These calculated values have been blurred a little, so none is exact

monoclinic HfO2, 1NN complex of Sr occupying one Hf site with a single F interstitial
functional: approximate HSE06
remark: Sr_Hf–F_i can rearrange into a lower defect; F_i can rearrange into a lower defect
binding energy for E_F pinned at the conduction band's bottom: 0.45 eV

monoclinic ZrO2 (space group P21/c), F atom occupying an O site next to F on the O site
functional: approximate HSE06
binding energy when E_F lies at the conduction band's bottom: 0.03 eV

silicon, substitutional Al on the Si sublattice paired with interstitial Si
functional: approximate HSE06
remark: Al_Si–Si_i(+2) has rearranged away from the named sites
binding energy (positive if they attract) (Al_Si(-1) + Si_i(+2) + h⁺ → Al_Si–Si_i(+2)): 2.16 eV